Estimates from a network trained on simulations (not simulated directly).

Calculations on the (10-14) surface of Mg<sub>7</sub>NiO<sub>8</sub> in #166 with ML-r2SCAN+U yield an ionization potential of 4.9 eV.

Calculations on the (101) surface of RbCaPSe<sub>4</sub> in #11 with ML-r²SCAN yield an ionization potential of 4.8 eV.

Calculations on the (121) surface of Cs<sub>4</sub>CaAlAgCl<sub>10</sub> in #2 with ML-r²SCAN yield an ionization potential of 5.9 eV.

With ML-r²SCAN, we obtain for the (100) surface of OsSn in #198 an ionization potential of 4.6 eV.

Calculations on the (001) surface of Sc<sub>2</sub>Hf<sub>2</sub>O<sub>5</sub>Se<sub>2</sub> in #139 with ML-r²SCAN yield an ionization potential of 6.6 eV.

Calculations on the (0001) surface of Mg<sub>3</sub>BeS<sub>4</sub> in #149 with ML-r²SCAN yield an ionization potential of 6.4 eV.

With ML-r²SCAN, we obtain for the (10-11) surface of BiB<sub>3</sub>Te<sub>6</sub> in #163 an ionization potential of 5.2 eV.

Calculations on the (001) surface of Ti<sub>2</sub>Nb<sub>2</sub>O<sub>9</sub> in #12 with ML-r²SCAN yield an ionization potential of 7.5 eV.

Calculations on the (110) surface of Mg<sub>2</sub>VO<sub>4</sub> in #141 with ML-r²SCAN yield an ionization potential of 4.0 eV.

With ML-r²SCAN, we obtain for the (110) surface of LiTlTi2O6 in C2/c an ionization potential of 7.4 eV.

With ML-r²SCAN, we obtain for the (110) surface of CsH2AsO4 in Pna21 an ionization potential of 6.4 eV.

With ML-r2SCAN+rVV10, we obtain for the (211) surface of RuBr<sub>4</sub> in #10 an ionization potential of 6.3 eV.

Calculations on the (010) surface of Y<sub>4</sub>Mn<sub>3</sub>ReO<sub>16</sub>F<sub>8</sub> in #13 with ML-r2SCAN+rVV10 yield an ionization potential of 7.8 eV.

Calculations on the (40-1) surface of Rb<sub>3</sub>TlS<sub>3</sub> in #12 with ML-r2SCAN+rVV10 yield an ionization potential of 3.9 eV.

Calculations on the (210) surface of zinc-blende ZnTe with ML-r2SCAN+rVV10 yield an ionization potential of 5.3 eV.

Calculations on the (100) surface of Sc<sub>2</sub>NF<sub>3</sub> in #115 with ML-r²SCAN yield an ionization potential of 5.0 eV.

Calculations on the (001) surface of Hf<sub>2</sub>O<sub>3</sub>Se in #54 with ML-r²SCAN yield an ionization potential of 6.8 eV.

With ML-r2SCAN+rVV10, we obtain for the (11-1) surface of Li<sub>2</sub>CaThS<sub>4</sub> in #10 an ionization potential of 5.5 eV.

With ML-r2SCAN+U+rVV10, we obtain for the (1-13) surface of Mg<sub>6</sub>TiV<sub>2</sub>CrO<sub>11</sub> in #2 an ionization potential of 2.8 eV.

With ML-r2SCAN+rVV10, we obtain for the (001) surface of AgHgTeI in #51 an ionization potential of 5.8 eV.

With ML-r²SCAN, we obtain for the (101) surface of MgHgSn<sub>2</sub>As<sub>4</sub> in #82 an ionization potential of 5.0 eV.

With ML-r2SCAN+rVV10, we obtain for the (11-20) surface of CsLuZn<sub>2</sub>S<sub>4</sub> in #164 an ionization potential of 5.2 eV.

Calculations on the (010) surface of Ag<sub>3</sub>GeTe<sub>3</sub> in #14 with ML-r2SCAN+rVV10 yield an ionization potential of 5.2 eV.

With ML-r²SCAN, we obtain for the Ce4US10(100) surface in No. 87 an ionization potential of 5.7 eV.

With ML-r²SCAN, we obtain for the (10-1) surface of KNbN<sub>2</sub> in #13 an ionization potential of 3.2 eV.

With ML-r²SCAN, we obtain for the TbMoO4Cl(10-2) surface in No. 14 (remark: 4f levels left out) an ionization potential of 8.1 eV.

Calculations on the (110) surface of ZnBeSe<sub>2</sub> in #26 with ML-r²SCAN yield an ionization potential of 6.1 eV.

Calculations on the (100) surface of Cs<sub>2</sub>BaMo<sub>2</sub>O<sub>8</sub> in #15 with ML-r²SCAN yield an ionization potential of 5.9 eV.

Calculations on the (010) surface of Na<sub>3</sub>LiNb<sub>2</sub>Mg<sub>4</sub>Se<sub>8</sub> in #2 with ML-r²SCAN yield an ionization potential of 3.5 eV.

With ML-r²SCAN, we obtain for the (100) surface of Lu<sub>2</sub>MnTiO<sub>6</sub> in #14 an ionization potential of 4.1 eV.

With ML-r²SCAN, we obtain for the (111) surface of NaPF6 in Fm-3m an ionization potential of 9.6 eV.

With ML-r²SCAN, we obtain for the (101) surface of BaGa<sub>2</sub>O<sub>4</sub> in #11 an ionization potential of 5.2 eV.